Surrogate-model predictions for real and hypothetical materials (not first-principles results).

- LuPd₂B₂ (lutetium palladium boride) (space group C2/c): ML-r2SCAN meta-GGA reflectance (450 nm) 43.4 %
- RaPt(SO4)2 (space group C2/m): ML-r2SCAN meta-GGA highest longitudinal phonon frequency at gamma 1290 cm-1
- Sn₈Cu₆InLa₆Ca₂ (space group P1): ML-r2SCAN meta-GGA sunlight absorbed by an opaque piece 48.3 %
- Ag2B2TeSe3 (space group C2), Si on B's site: ML-DD-RSH-CAM (remark: further charges may be stable) transition level below conduction band (0/-1) 0.56 eV
- La₂₄ZnGe₇ (lanthanum zinc germanide) (space group P2/m): ML-r2SCAN meta-GGA Debye temperature 179 K
- CaPb3V2O8(OH)2 (space group R-3m): ML-r²SCAN+U elastic constant (C11) 103 GPa
- Ni₂V₂Tl₂TiBr₁₄ (space group P-1): ML-r²SCAN+U+rVV10 shifted to the HSE06 gap efficiency of an ideal solar cell 0.5 μm thick by direct absorption 15.5 %
- MgAg6Al (space group P-6m2): ML-r2SCAN meta-GGA reflectance (650 nm) 88.5 %